Calculated results with some random noise added

## monoclinic HfO2 (P21/c), substitutional N on the O site adjacent to the F_i defect
approximate HSE06 results
remark: N_O–F_i(+2) can rearrange into a lower defect; the host may rearrange around N_O–F_i(+2); N_O–F_i(0) can rearrange into a lower defect; N_O–F_i can rearrange into a lower defect
transition level above valence band (+2/0): 2.16 eV

## m-ZrO2, substitutional C on the O site adjacent to Ga on the Zr sublattice
approximate HSE06 results
thermodynamic +1/-3 level above the valence band: 3.42 eV

## HfZrO4 (Pc), single Ta atom replacing Hf paired with one F atom in place of a host O atom at nearest-neighbour distance, an ordered alloy
approximate HSE06 results
remark: F_O–Ta_Hf(-6) may not be converged; some electrons of F_O–Ta_Hf(-6) may be the host's own
thermodynamic charge transition level (-2/-6) from the valence band: 5.71 eV